Machine-learning estimates, not calculations

| Compound | Space group | System | Theory | Remark | Result |
|---|---|---|---|---|---|
| 4H-carborundum | - | substitutional Ge on the Si site neighboring a Mn interstitial | surrogate HSE | - | association energy (positive = bound) for Ge$_\text{Si}^{0}$ + Mn$_\text{i}^{0}$ -> (Ge$_\text{Si}$–Mn$_\text{i}$)$^{0}$ -0.01 eV |
| corundum (aluminium oxide) | - | substitutional Na on the Al site neighboring a Li interstitial | surrogate HSE | - | association energy (positive = bound) for Na$_\text{Al}^{+}$ + Li$_\text{i}^{+}$ -> (Na$_\text{Al}$–Li$_\text{i}$)$^{2+}$ 0.23 eV |
| alpha-quartz silicon dioxide | P3$_2$21, No. 154 | substitutional Te on the O site neighboring a Cu interstitial | ML-HSE | - | association energy (positive = bound) for Te$_\text{O}^{0}$ + Cu$_\text{i}^{+}$ -> (Te$_\text{O}$–Cu$_\text{i}$)$^{+}$ 0.77 eV |
| AlN (aluminium nitride) | - | substitutional Fe on the Al site neighboring substitutional Sb on the Al site | surrogate HSE | - | association energy (positive = bound) for neutral defects 1.11 eV |
| beta-Si3N4 | P63/m | Nb on Si's site next to Sc on Si's site | surrogate HSE | shallow levels aren't counted | (+/0) defect level above the top of the valence band 0.1 eV |
| YOF | R-3m | Pd migration by the interstitial mechanism, rhombohedral, charge +2 | ML-predicted HSE | - | migration barrier 1.48 eV |
| bixbyite In2O3 | Ia-3 | Ca on In's site next to Ta on In's site | ML-HSE | shallow levels aren't counted | (2+/+) defect level above the top of the valence band 0.04 eV |
| ferroelectric orthorhombic hafnium dioxide | - | substitutional Re on the Hf site neighboring substitutional Zr on the Hf site | ML-HSE | - | association energy (positive = bound) for Re$_\text{Hf}^{2+}$ + Zr$_\text{Hf}^{0}$ -> (Re$_\text{Hf}$–Zr$_\text{Hf}$)$^{2+}$ 0.01 eV |
| Si (elemental silicon) | - | Sb on a lattice site neighboring Zr on a lattice site | surrogate HSE | - | association energy (positive = bound) for neutral defects 0.12 eV |
| Ga$_2$O$_3$ (gallia) | C2/m, No. 12 | Pt$_\text{i}$ migration, β-phase, +4 charge state | estimated HSE | - | migration barrier 1.76 eV |
| 2H-tungsten(IV) selenide | - | F interstitial neighboring a Mn interstitial | ML-estimated HSE | - | association energy (positive = bound) for F$_\text{i}^{-}$ + Mn$_\text{i}^{2+}$ -> (F$_\text{i}$–Mn$_\text{i}$)$^{+}$ 0.83 eV |
| ZnSe (zinc(II) selenide) | - | Si$_\text{i}$ migration, -2 charge state | estimated HSE | - | migration barrier 0.91 eV |
| zircon-type ZrSiO$_4$ | - | substitutional Sn on the Zr site neighboring a vanadium interstitial | ML-estimated HSE | - | association energy (positive = bound) for neutral defects 1.61 eV |
| molybdenite (molybdenum(IV) sulfide) | P6$_3$/mmc, No. 194 | substitutional Ta on the Mo site neighboring substitutional Ti on the Mo site | surrogate HSE | - | association energy (positive = bound) for Ta$_\text{Mo}^{-}$ + Ti$_\text{Mo}^{0}$ -> (Ta$_\text{Mo}$–Ti$_\text{Mo}$)$^{-}$ -0.04 eV |
| GaN (gallium(III) nitride) | - | substitutional Li on the Ga site neighboring a Fe interstitial | estimated HSE | - | association energy (positive = bound) for Li$_\text{Ga}^{-}$ + Fe$_\text{i}^{+}$ -> (Li$_\text{Ga}$–Fe$_\text{i}$)$^{0}$ 2.89 eV |
| InGaZnO$_4$ (indium gallium zinc oxide) | P2/m, No. 10 | substitutional W on the In site neighboring a F interstitial, ordered alloy | ML-HSE | - | association energy (positive = bound) for W$_\text{In}^{2+}$ + F$_\text{i}^{-}$ -> (W$_\text{In}$–F$_\text{i}$)$^{+}$ 0.99 eV |
| GaP (gallium(III) phosphide) | - | substitutional Zn on the Ga site neighboring an O interstitial | surrogate HSE | - | association energy (positive = bound) for Fermi level in the middle of the gap 0.03 eV |
| zinc-blende InP | F-43m | Ga on In's site next to P on In's site | ML-HSE | - | association energy (positive = bound) for neutral defects 0.09 eV |
| diamond (carbon) | - | B on a lattice site neighboring a H interstitial | ML-HSE | - | association energy (positive = bound) for B$_\text{C}^{-}$ + H$_\text{i}^{-}$ -> (B$_\text{C}$–H$_\text{i}$)$^{2-}$ -1.33 eV |
| LaAlO$_3$ (lanthanum aluminum oxide) | R$\bar{3}$c, No. 167 | interstitial vanadium diffusion, rhombohedral, +2 charge state | surrogate r²SCAN | - | migration barrier 2.12 eV |
| tetragonal stannous oxide | - | substitutional Re on the Sn site neighboring substitutional Y on the Sn site | ML-HSE | - | association energy (positive = bound) for Fermi level at the conduction band minimum -0.03 eV |
| GaSb (gallium(III) antimonide) | - | substitutional B on the Ga site neighboring a C interstitial | estimated HSE | - | association energy (positive = bound) for Fermi level in the middle of the gap 0.74 eV |
| wurtzite BeO | P63mc | C on Be's site next to a vacancy of Be | ML-estimated HSE | shallow levels aren't counted | (0/2-) defect level above the top of the valence band 6.37 eV |
| ceria (CeO2) | Fm-3m | Ga on Ce's site next to In on Ce's site | surrogate HSE | - | association energy (positive = bound) for Ga$_\text{Ce}^{+}$ + In$_\text{Ce}^{0}$ -> (Ga$_\text{Ce}$–In$_\text{Ce}$)$^{+}$ 0.9 eV |
| m-zirconium oxide | - | substitutional Cl on the O site neighboring substitutional W on the Zr site | estimated HSE | - | association energy (positive = bound) for Cl$_\text{O}^{3+}$ + W$_\text{Zr}^{2+}$ -> (Cl$_\text{O}$–W$_\text{Zr}$)$^{5+}$ -0.9 eV |
| GeO$_2$ (germanium oxide) | P4$_2$/mnm, No. 136 | Pt$_\text{i}$ migration, rutile, +4 charge state | estimated r²SCAN | - | migration barrier 2.03 eV |
| MgO (magnesia) | - | substitutional Cl on the O site neighboring substitutional Hf on the Mg site | ML-predicted HSE | - | association energy (positive = bound) for Cl$_\text{O}^{+}$ + Hf$_\text{Mg}^{0}$ + e⁻ -> (Cl$_\text{O}$–Hf$_\text{Mg}$)$^{0}$ 0.54 eV |
| hexagonal lanthanum(III) oxide | - | substitutional Mg on the La site neighboring substitutional Si on the La site | ML-estimated HSE | shallow levels aren't counted | (0/2-) defect level above the top of the valence band 4.75 eV |
| AlAs | F-43m | Co migration by the interstitial mechanism, zinc-blende, charge -1 | ML-predicted r²SCAN | - | migration barrier 0.66 eV |
| c-boron nitride | - | C interstitial neighboring a Ni interstitial | ML-HSE | shallow levels aren't counted | (2+/+) defect level above the top of the valence band 1.07 eV |
| ZnTe (zinc telluride) | - | substitutional Mg on the Zn site neighboring a Cr interstitial | estimated HSE | - | association energy (positive = bound) for neutral defects 0.16 eV |